Predictions of a model fitted to DFT for possibly hypothetical materials (not simulated directly)

We ran ML-r2SCAN on triclinic Ga3In28AsO48 (P-1, No. 2) and found that its cohesive energy including spin-orbit coupling is 4.4 eV atom⁻¹.

When the Ca_Al defect in monoclinic Al3CuPN5 (P2_1, No. 4) is calculated with ML-r2SCAN, against HSE06's band edges, the deepest defect level measured from the nearest band edge is 1.0 eV.

We ran ML-r2SCAN on V12Al3N8 (P63/mcm) and found that its mean ε2 over 800–2500 nm (interband only, no Drude term) is 46.

When tetragonal Ni7ZnY2Ca (P4/mmm, No. 123) is calculated with ML-r2SCAN, the θD is 343 K.

We ran ML-r2SCAN+rVV10 on C15H6F4INO (P21) and found that its atomic volume is 12 Å³/atom.

When triclinic C13H9BrN2 (P-1, No. 2) is calculated with ML-r2SCAN+rVV10, the 44 component of the elastic stiffness tensor in Voigt notation is 6 GPa.

We ran ML-r2SCAN on a (100)-oriented orthorhombic PtSc3Ge3 surface (Pnma, No. 62) and found that its directionally averaged tensile surface stress is 0.7 N/m.

When V3Cr4Hg6Te9 (C2/c) is calculated with ML-r2SCAN+rVV10, the ρ is 8.0 g/cm³.